monoclinic WCoCs<sub>2</sub>O<sub>4</sub> [#9]; ML-r²SCAN+U and HSE06; highest longitudinal-optic (LO) polar mode frequency 875 1/cm
rhombohedral bismuth indate [#161]; ML-r2SCAN; highest longitudinal-optic (LO) polar mode frequency 598 1/cm
Li12Mg3Zr6N14 [C2221]; ML-r2SCAN; highest longitudinal-optic (LO) polar mode frequency 766 1/cm
orthorhombic GaBe<sub>2</sub>AgS<sub>4</sub> [#31]; ML-r2SCAN; highest longitudinal-optic (LO) polar mode frequency 595 1/cm
tetragonal Li<sub>2</sub>KRbS<sub>2</sub> [#99]; ML-r²SCAN and r²SCAN+rVV10; highest longitudinal-optic (LO) polar mode frequency 424 1/cm
tetragonal Tb<sub>4</sub>Na<sub>5</sub>Ge<sub>4</sub>O<sub>16</sub>F [#82]; ML-r2SCAN; highest longitudinal-optic (LO) polar mode frequency 850 1/cm
monoclinic Zn<sub>2</sub>CuYTe<sub>4</sub> [#4]; ML-r2SCAN; highest longitudinal-optic (LO) polar mode frequency 214 1/cm
trigonal Sr<sub>3</sub>TeO<sub>2</sub> [#164]; ML-r²SCAN and r²SCAN+rVV10; highest longitudinal-optic (LO) polar mode frequency 420 1/cm
ZrGa14Si7O37 [Cm]; ML-r²SCAN and r²SCAN+rVV10; highest longitudinal-optic (LO) polar mode frequency 1116 1/cm
triclinic Ta<sub>2</sub>Ba<sub>6</sub>O<sub>11</sub> [#1]; ML-r2SCAN; highest longitudinal-optic (LO) polar mode frequency 714 1/cm
monoclinic copper germanium telluride [#9]; ML-r2SCAN; highest longitudinal-optic (LO) polar mode frequency 230 1/cm
monoclinic CrSbO<sub>2</sub>F<sub>2</sub> [#15]; ML-r²SCAN+U and PBEsol+U; highest longitudinal-optic (LO) polar mode frequency 748 1/cm
monoclinic V<sub>3</sub>ZnMgPb<sub>2</sub>KO<sub>12</sub> [#9]; ML-r²SCAN+U and HSE06; highest longitudinal-optic (LO) polar mode frequency 966 1/cm
orthorhombic ZnLaCsTe<sub>3</sub> [#63]; ML-r²SCAN+rVV10 and r²SCAN; highest longitudinal-optic (LO) polar mode frequency 190 1/cm
rhombohedral NdRbO<sub>2</sub> [#166]; ML-r²SCAN and r²SCAN+rVV10; highest longitudinal-optic (LO) polar mode frequency 485 1/cm
orthorhombic VZn<sub>2</sub>O<sub>4</sub> [#74]; ML-r²SCAN+U and HSE06; highest longitudinal-optic (LO) polar mode frequency 753 1/cm
tetragonal Al<sub>2</sub>ZrSe<sub>5</sub> [#109]; ML-r²SCAN+rVV10 and r²SCAN; highest longitudinal-optic (LO) polar mode frequency 448 1/cm
tetragonal Ag<sub>2</sub>Y<sub>2</sub>O<sub>2</sub>TeSe [#99]; ML-r2SCAN; highest longitudinal-optic (LO) polar mode frequency 553 1/cm
GdInO3 [Pna21]; ML-r2SCAN; highest longitudinal-optic (LO) polar mode frequency 637 1/cm
orthorhombic Ra<sub>2</sub>Sb<sub>2</sub>O<sub>7</sub> [#74]; ML-r2SCAN; highest longitudinal-optic (LO) polar mode frequency 727 1/cm
monoclinic CsTeSe [#14]; ML-r²SCAN+rVV10 and r²SCAN; highest longitudinal-optic (LO) polar mode frequency 210 1/cm
tetragonal SrGa<sub>5</sub>Sb<sub>3</sub>Rh<sub>2</sub>S<sub>7</sub> [#139]; ML-r²SCAN and HSE06; highest longitudinal-optic (LO) polar mode frequency 399 1/cm
monoclinic TiPb<sub>3</sub>O<sub>8</sub> [#13]; ML-r2SCAN; highest longitudinal-optic (LO) polar mode frequency 705 1/cm
PbHgTi2O6 [R3]; ML-r²SCAN and HSE06; highest longitudinal-optic (LO) polar mode frequency 769 1/cm
tetragonal Hf<sub>2</sub>Ni<sub>3</sub>O<sub>7</sub> [#139]; ML-r2SCAN; highest longitudinal-optic (LO) polar mode frequency 774 1/cm
Sr16Po3Se4S9 [R3m]; ML-r²SCAN and r²SCAN+rVV10; highest longitudinal-optic (LO) polar mode frequency 273 1/cm
tetragonal ReCs<sub>3</sub>O<sub>4</sub> [#121]; ML-r²SCAN and HSE06; highest longitudinal-optic (LO) polar mode frequency 825 1/cm
monoclinic SiTeIrS<sub>3</sub> [#14]; ML-r2SCAN; highest longitudinal-optic (LO) polar mode frequency 576 1/cm
triclinic Ba<sub>3</sub>Sb<sub>4</sub>As<sub>2</sub>F<sub>36</sub> [#2]; ML-r²SCAN+rVV10 and r²SCAN; highest longitudinal-optic (LO) polar mode frequency 763 1/cm
orthorhombic VTiBaS<sub>5</sub> [#62]; ML-r²SCAN and r²SCAN+rVV10; highest longitudinal-optic (LO) polar mode frequency 506 1/cm
BiC2N3 [P-421c]; ML-r²SCAN and r²SCAN+rVV10; highest longitudinal-optic (LO) polar mode frequency 2298 1/cm
monoclinic Ca<sub>2</sub>SrBa<sub>3</sub>Te<sub>6</sub> [#12]; ML-r²SCAN and r²SCAN+rVV10; highest longitudinal-optic (LO) polar mode frequency 191 1/cm